Estimates, from a fitted model

For each compound: ML-estimated lattice parameter a [nm]; ML-estimated Debye temperature [K]; ML-estimated volume per atom [Å³]; ML-estimated polycrystalline bulk modulus [GPa]; ML-estimated Youngs modulus [GPa]
Ti0.4P2W0.6 (P6/mmm), 0.3984 570 14.63 185 298
Te2O (Pa-3), 0.5561 190 23.6 32.0 47.1
Co0.31Ni1.69Zn11 (I-43m), 0.975 350 13.76 110 133
Ge0.86Co0.14O2 (P4_2/mnm), 0.4396 710 9.38 241 324
CdInAlS4 (P3m1), 0.5155 250 23.9 42.8 50
Ho3NiAlS7 (P6_3), 0.949 310 19.80 75 97
CrAu3 (Pm-3m), 0.4047 190 16.38 134 102
CaSr2P2 (P-3m1), 0.5072 280 29.2 40.9 59